ML estimates for real and hypothetical materials (not calculations)

Calculations on Ti in dilute solid solution in cadmium metal (Fm-3m) with ML-r2SCAN yield a solution energy relative to the elemental solute of 0.60 eV. Calculations on Na2In2USe6 (C2/m) with ML-r2SCAN yield an enthalpy of formation of -1.12 eV atom⁻¹. Calculations on a (30-31)-oriented ordered TaTe1.5Se0.5 surface (P-6m2) with ML-r2SCAN+rVV10 yield a surface energy per unit area of 0.45 J/m². Calculations on crystalline TaTlN2 in contact with amorphous HfSiO4, interfacial oxygen 7 nm⁻² with ML-r2SCAN (remark: a learned potential made the glass; this method failed a lab check) yield a Φm,eff of 5.10 eV. Calculations on RbV5S8 (Cm) with ML-r2SCAN yield an effective mass (holes) of 2.51 mₑ. With ML-r2SCAN+rVV10, we obtain for a neutral vacant O site in Na12Fe12Mo7SeO48 (R-3) (O-rich limit) a formation energy of 1.66 eV. With ML-r2SCAN, we obtain for WGaB (Cmcm) an ωp of 3.57 eV. With ML-r2SCAN+rVV10 with HSE06 band edges, we obtain for AgMg(110) on Y2SiO5(001) (X2 oxyorthosilicate structure) a Schottky barrier height for electrons of 2.36 eV. Calculations on amorphous Ge55Y45 oxide with ML-r2SCAN (remark: a learned potential made the glass) yield a formation energy per atom (ΔEf) of -2.81 eV atom⁻¹. With ML-HSE06, we obtain for S on N's site in Sr3SbN (P63/mmc) (remark: further charges may be stable) a charge-state transition level (+1/0) referenced to the VBM of 1.51 eV. With ML-r2SCAN, we obtain for Pt6SnTe2 (I4mm) a bulk modulus of 122 GPa. Calculations on Se11I (P2) with ML-r2SCAN+rVV10 yield a bulk modulus of 17.3 GPa.